# Machine-learning estimates for materials that may not exist

formula  space group  system  method  result
BaSr3Sn12Mo9  P3m1, #156  (01-11) surface plane  ML-r2SCAN+rVV10  electron work function 3.71 eV
MgZnS2  P41212  Zn migration by the vacancy mechanism, charge: 3, path: the easiest  ML-r2SCAN+rVV10 on a learned potential's paths  E_mig 0.80 eV